1. amorphous silicon-oxygen (91 at.% Si and 9 at.% O, density 2.897 g/cm³): ML-r2SCAN+rVV10 (remark: a learned potential made the glass) ΔE<sub>form</sub> -0.03 eV/atom
2. amorphous Co79Al13Y8: ML-DFT (r2SCAN) (remark: a learned potential made the glass) ΔE<sub>form</sub> -0.03 eV/atom
3. amorphous P-doped MgO (23 cation % P): ML-r2SCAN+rVV10 (remark: a learned potential made the glass) ΔE<sub>form</sub> -2.88 eV/atom
4. a-Al<sub>27.2</sub>Zr<sub>5.7</sub>Hf<sub>4.5</sub>Y<sub>3.2</sub>O<sub>46.3</sub>N<sub>13.1</sub>: ML-r2SCAN+rVV10 (remark: a learned potential made the glass) ΔE<sub>form</sub> -2.93 eV/atom
5. a-Nb-Ti-La-O (cation ratio Nb:Ti:La = 58:26:16): ML-r2SCAN+rVV10 (remark: a learned potential made the glass) ΔE<sub>form</sub> -3.13 eV/atom
6. amorphous zirconium-germanium-silicon-tellurium (10 at.% Zr, 22 at.% Ge, 14 at.% Si and 54 at.% Te): ML-r2SCAN+rVV10 (remark: a learned potential made the glass) ΔE<sub>form</sub> -0.11 eV/atom
7. amorphous germanium-arsenic-tellurium (44 at.% Ge, 7 at.% As and 49 at.% Te): ML-r2SCAN+rVV10 (remark: a learned potential made the glass) ΔE<sub>form</sub> 0.07 eV/atom
8. amorphous zirconium-bismuth-selenium (28 at.% Zr, 18 at.% Bi and 54 at.% Se): ML-r2SCAN+rVV10 (remark: a learned potential made the glass) ΔE<sub>form</sub> -0.90 eV/atom